ML estimates for real and hypothetical materials (not simulated directly).

ML-r²SCAN+rVV10 run on cadmium(0001) coating on aluminum nitride (10−10) (wurtzite type) (remark: this method failed a lab check) finished: W_sep = 1.19 J/m²
ML-r²SCAN+rVV10 run on copper(001) coating on Ru-terminated ruthenium monosilicide (111) (caesium chloride type) (remark: this method failed a lab check) finished: W_sep = 3.16 J/m²
ML-r²SCAN+rVV10 run on Tl(0001) on SnO2(100) (rutile structure) (remark: this method failed a lab check) finished: W_sep = 0.78 J/m²
ML-r²SCAN+rVV10 run on lead(111) coating on divanadium carbide (111) (ζ-Fe2N type) (remark: this method failed a lab check) finished: W_sep = 2.02 J/m²